HfP2Sc2 (space group R-3m, #166); ML-DFT-r2SCAN; predicted energy band gap: 0.0 eV